# Approximate values from a learned model for real and hypothetical materials

Q: What does ML-HSE06 give for InSe₃ (P1)?
A: The estimated band gap is 1.5 eV.

Task: estimate the ML-r2SCAN result for the (112̄0) facet of NaAsS₂ (R3̄).
Answer: surface energy 0.2 J/m2

Task: estimate the ML-r2SCAN+rVV10 result for amorphous Zn28Sb11S28Nb33 (remark: a learned potential made the glass).
Answer: density 6.2 g/cm³

Task: estimate the ML-r2SCAN+rVV10 result for P3112 V6C5(0001) on I-42d ZnGeP2(110) (remark: this method failed a lab check).
Answer: work of separation 2.9 J/m²

Q: What does ML-HSE06 give for LuBiB₂O₆ (R3̄)?
A: The electronic permittivity is 3.8.

Task: estimate the ML-r2SCAN result for WGdBaKO₆ (F4̄3m).
Answer: hole mass 2.3 m_e

Q: What does ML-r2SCAN give for ordered Hf₀.₅Zr₂.₅V₂ (P4/mmm)?
A: The estimated band gap is 0.0 eV.

Q: What does ML-r2SCAN give for Ti₃Ca on an a-ZrO₂ substrate, with 7 O/nm² at the interface (remark: a learned potential made the glass)?
A: The unrelaxed work of separation is 3.4 J/m².

Task: estimate the ML-PBEsol+U result for MnSrSi₂O₆ (C2/c) (remark: without LO-TO splitting).
Answer: highest zone-center phonon 1023 cm-1

Q: What does ML-r2SCAN give for the (010) facet of Sc₂Pd (Cmmm)?
A: The surface energy is 1.3 J/m2.

Task: estimate the ML-r2SCAN with HSE06 band edges result for an O vacancy in copper(II) gallate (CuGa₂O₄) (Imma) (remark: further charges may be stable).
Answer: transition level above valence band (+1/0) 1.9 eV

Task: estimate the ML-HSE06 result for Ti₃NiNd₄O₁₂ (P1̄) (remark: 4f levels left out).
Answer: estimated band gap 1.6 eV

Task: estimate the ML model of an optimally tuned hybrid with spin-orbit coupling result for K2VAsS5 (P21/m).
Answer: estimated band gap 3.0 eV

Task: estimate the ML-r2SCAN result for the (101̄0) facet of SnRaSi₃O₉ (P6̄c2).
Answer: ionization potential 6.4 eV

Q: What does ML-r2SCAN give for Sn₆Mn₃Po₄Se₈ (C2/m)?
A: The estimated band gap is 0.0 eV.

Q: What does ML-r2SCAN give for amorphous 62.9ZnO·14.3Al₂O₃·13.7GeO₂·9.1TeO₂ (remark: a learned potential made the glass)?
A: The static dielectric constant is 11.